ML-HSE06 hybrid DFT gives CsNaMgBF₉ (P6₃22) a predicted band-gap energy of 4.22 eV. ML-HSE06 hybrid DFT gives V₂OBr₈ (P2/c) a predicted band-gap energy of 1.57 eV. ML-DD-RSH-CAM with spin-orbit coupling predicts that Lu₂Tl₄O₉ (P4̄2₁c) has a predicted band-gap energy of 1.97 eV. ML-HSE06 hybrid DFT gives N10H16O2 (Cc) a predicted band-gap energy of 4.77 eV. ML-HSE06 hybrid DFT gives SrAg2VS4 (I222) a predicted band-gap energy of 0.36 eV. ML-HSE06 hybrid DFT predicts that RbIr₂RhSe₆ (P3̄1m) has a predicted band-gap energy of 1.55 eV. ML-HSE06 hybrid DFT predicts that Ca4As2S (I41/amd) has a predicted band-gap energy of 1.81 eV. ML-HSE06 hybrid DFT gives ZrH₁₀C₁₀Cl₆O (Pc) a predicted band-gap energy of 4.10 eV. ML-HSE06 hybrid DFT predicts that Ba6PN2I3 (C2/m) has a predicted band-gap energy of 1.90 eV. ML-HSE06 hybrid DFT predicts that KAc₃GeTe₃ (I4₁32) has a predicted band-gap energy of 0.67 eV. ML-QSGW gives BeCu₂SnGe₉S₁₆ (P2₁) a predicted band-gap energy of 2.66 eV. ML-GW (G0W0@r2SCAN) gives Zn2MoO5 (C2/c) a predicted band-gap energy of 3.62 eV.